Estimates, from a fitted model

Columns: ML-estimated bulk modulus [GPa]; ML-estimated shear modulus [GPa]
B<sub>3</sub>Co<sub>2</sub>: 269 140
MnNiSe<sub>6</sub>Zn<sub>3</sub>: 55 22
PdCo<sub>5.97</sub>Ga<sub>6.03</sub>: 179 74
Cd<sub>2</sub>S<sub>15</sub>Yb<sub>6</sub>Zn<sub>4</sub>: 67 27
Zr<sub>5</sub>Al<sub>0.7</sub>Si<sub>2.3</sub>: 122 79
Ru<sub>0.9</sub>Co<sub>0.1</sub>O<sub>2</sub>: 267 90
Bi<sub>1.2</sub>Cr<sub>0.8</sub>Te<sub>1.75</sub>Se<sub>1.19</sub>: 38.3 19
AgH: 55 19
AgMnO<sub>8</sub>Te<sub>2</sub> (C2/c, monoclinic): 101 46
Fe<sub>0.98</sub>Pd<sub>0.02</sub>: 159 77
Nb4CdSO14: 95 42
RhSb<sub>2</sub>Zr<sub>6</sub>: 116 61
CoCsF<sub>9</sub>In<sub>2</sub>: 46.2 24
SbSCl<sub>0.8</sub>Br<sub>0.2</sub>: 24.3 13
In<sub>12</sub>LaRu<sub>4</sub>: 87 48
C<sub>2</sub>Sn: 170 120